We used a machine-learned model to estimate what the named method would give for every value below; these are not calculations or measurements. Some random noise has been added.

Using ML-estimated DFT-r2SCAN, we find that the best-site segregation energy for In substituting for Ge at the boundary between germanium (100) and a film of amorphous titanium dioxide (remark: an idealized interface; a learned potential made the glass) is about -0.36 eV.
As for Cu on Ge's site next to interstitial S in rutile GeO2 (P42/mnm), the association energy for neutral pair from neutral constituents (isolated defects minus complex) with ML-estimated DFT-HSE06 comes out at 3.71 eV.
Applied to the tungsten (110)/andalusite-type Al2SiO5 (001) interface with 1.1e15 atoms/cm² of H (remark: not checked against measurements), ML-estimated DFT-r2SCAN gives the relaxed work of adhesion as about 0.6 J/m².
Using ML-estimated DFT-r2SCAN, we find that the interface segregation energy for an interface between titanium monosilicide (FeB type) and SiGe (110) containing the Pd interstitial (remark: an idealized interface) is about -1.94 eV.
System: the copper (111)/alumina (11-20) (corundum type) junction incorporating a sheet density of 7.5e14 S atoms per cm² (remark: this method failed a lab check: a work of adhesion's change between two substrates); functional: ML-estimated r2SCAN+rVV10; relaxed work of separation: about 0.5 J/m².
The ML-estimated r2SCAN+rVV10 value of the relaxed work of separation (cost per unit area of detaching the film, with the impurity on the more favourable face) for titanium aluminide (101) on anti-CdI2-type tantalum hemicarbide (01-12) with N at an areal density of 8.8 nm^-2 trapped beneath the film (remark: this method has passed no lab check, and failed one on pairs that react) is about 3.1 J/m².
In this work, the pairing energy for neutral defects (> 0 is attractive) for substitutional sulfur next to substitutional copper (S$_{Si}$–Cu$_{Si}$) in diamond cubic silicon at the ML-estimated DFT-HSE06 level is 2.4 eV.
Method: ML-estimated DFT-r2SCAN; property: segregation energy (final minus initial energy as the dopant leaves the semiconductor interior for the best interface site); structure: the Be_Si substitutional defect at an interface site in the PdGa/silicon (111) stack (remark: an idealized interface); value: -1.85 eV.
The ML-estimated DFT-HSE06 result for the full dissociation energy (cost of separating the cluster into a vacancy and individual dopants, all neutral) of the vacancy-dopant cluster AsTeV in diamond-cubic germanium is 4.2 eV.
We consider As occupying one Ge site at the boundary between germanium (100) and a film of lanthanum disilicide (ThSi2 type) (remark: an idealized interface), for which the ML-estimated DFT-r2SCAN interfacial segregation energy is -1.38 eV.
